crystal & symmetry & case & functional & remark & result \\
\hline
SbSe24I3 & R3m & - & ML-r²SCAN+rVV10 & - & density of states effective mass of holes 3.87 m0 \\
AlGa$_{3}$P$_{4}$ & P-43m & Ga-site Mn (Mn$_{Ga}$) & ML-r²SCAN with HSE06 band edges & further charges may be stable & transition level ε(0/-) measured down from the CBM 1.84 eV \\
In$_{x}$Ga$_{1-x}$As (x = 0.75)/Al$_{0.5625}$Ga$_{0.4375}$As$_{0.4375}$Sb$_{0.5625}$ interface (substrate: GaAs(001)) & - & - & ML-HSE06 + SOC & - & predicted energy gap of the first layer 0.479 eV \\
Al$_{4}$Sc$_{5}$N$_{9}$ & Pbcm & 300 K & ML-r²SCAN & - & lattice thermal conductivity along the c axis 8.6 W/mK \\